* P42/mnm MgF2(101) on P-31m CaSb2O6(10-11): ML-r2SCAN+rVV10 with HSE06 band edges valence offset (film less substrate) -1.68 eV
* tetragonal TlInSe₂(110) deposited on cubic InAs(111)B: ML-r2SCAN+rVV10 with HSE06 band edges valence offset (film less substrate) -0.47 eV
* β-Mg₂V₂O₇(001) deposited on tetragonal CsAgO(110): ML-r2SCAN+rVV10 with HSE06 band edges valence offset (film less substrate) -2.31 eV
* cubic ErAuSn(110) deposited on rhombohedral NaErS₂(10-14): ML-r2SCAN+rVV10 with HSE06 band edges (remark: 4f levels left out) valence offset (film less substrate) 2.55 eV
* rock-salt LiI(111) deposited on orthorhombic La₂TiO₅(100): ML-r2SCAN+rVV10 with HSE06 band edges valence offset (film less substrate) 1.32 eV
* monoclinic In₂Ge₂O₇(010) deposited on perovskite LaLuO₃(111): ML-r2SCAN+rVV10 with HSE06 band edges valence offset (film less substrate) -1.31 eV
* wolframite InNbO₄(110) deposited on orthorhombic MgTi₂O₅(001): ML-r2SCAN+rVV10 with HSE06 band edges valence offset (film less substrate) -0.26 eV
* α-Cr₂O₃(01-12) deposited on orthorhombic FeP₂(101): ML-r2SCAN+rVV10 with HSE06 band edges valence offset (film less substrate) -1.85 eV